Approximate values from a learned model for materials that may not exist.

We ran ML-r²SCAN on a-BAlMgZrON (20.5 at.% B, 10.3 at.% Al, 5.3 at.% Mg, 4.9 at.% Zr, 54.3 at.% O and 4.7 at.% N) (remark: a learned potential made the glass) and found that its low-frequency dielectric constant is 8. We ran ML-r²SCAN on amorphous Al65Ti21B14 oxide (remark: a learned potential made the glass) and found that its low-frequency dielectric constant is 11. When Pb8Ti2Hf in P3m1, No. 156 is calculated with ML-r²SCAN, the predicted Eg is 0.0 eV. We ran ML-r2SCAN with hybrid band edges on an a-Ho0.6Hf0.4O1.7 gate dielectric on 4H-SiC (remark: a learned potential made the glass; this method failed a lab check; 4f levels left out) and found that its electron injection barrier is 0.3 eV. We ran ML-r2SCAN+rVV10 on a (11-20) slab of TaNaN2 in P6_3, No. 173 and found that its surface energy per unit area is 1.7 J/m2. When a-Se-Sb-Ge (13 at.% Sb and 10 at.% Ge, balance Se) is calculated with ML-r2SCAN+D3 (remark: a learned potential made the glass), the predicted band gap excluding tail states is 1.4 eV. When monolayer SnS on TiC(100) is calculated with ML-r2SCAN+rVV10 with HSE06 band edges (remark: this method failed a lab check), the Ec − EF at the interface is 1.4 eV. When barium metaniobate (BaNb2O6) in Pbcn, No. 60 is calculated with ML-r²SCAN, the formation energy is -3.1 eV per atom. When Al(001) on TiSi(001) (FeB structure) is calculated with ML-r2SCAN+rVV10 (remark: this method failed a lab check), the work of separation is 2.4 J/m2. We ran ML-r2SCAN+rVV10 with HSE06 band edges on a hexagonal BN(0001)/orthorhombic LaAlO3(100) stack, lattice match 2 and found that its VBO (BN − LaAlO3) is 0.9 eV. We ran ML-r2SCAN+rVV10, quasi-harmonic to first order on Na2Pb(OH)6 in R-3 and found that its αV/3 at 300 K (r2SCAN) is 26 ×10⁻⁶ K⁻¹. When the CoSi2(111)/SnO monolayer junction is calculated with ML-r2SCAN+rVV10, the unrelaxed work of separation W_sep is 1.2 J/m2.